Properties predicted by machine learning for materials that may not exist (not calculations).

C2/m Ga4GeO8(20-1) on Fm-3m MnSe(100) | ML-r2SCAN+rVV10 with HSE06 band edges | valence band offset (Ga4GeO8 relative to MnSe): -4.08 eV
Pt (111)–B-terminated aluminium diboride-type ScB2 (11−21) interface | ML-r2SCAN+rVV10 (remark: this method failed a lab check) | interfacial cleavage energy: 4.60 J m-2
non-crystalline B4C96 (density 2.472 g/cm³) | ML-r2SCAN+rVV10 (remark: a learned potential made the glass) | energy of formation: 0.57 eV per atom
ordered RuGe0.5Si0.5 (space group P4/mmm) | ML-r2SCAN meta-GGA | K0: 254 GPa
BaGaF5 (space group Pbam) | ML-HSE06 hybrid DFT | electronic contribution to the dielectric constant: 2.25
Ag3TaTe4 (space group P-43m), Te vacancy | ML-r2SCAN+rVV10 with HSE06 band edges (remark: further charges may be stable) | (0/-1) CTL above the VBM: 1.60 eV
SrZnAsF (space group P4/nmm) | ML-GW (G0W0 from r2SCAN) | estimated band gap: 1.79 eV
rubidium scandium double tungstate (RbScW2O8) (space group P-3m1), (01-11) facet | an ML model of the study of adsorption in HSE06 (starting from r2SCAN's structures) | H2O adsorption energy (HSE06): -0.81 eV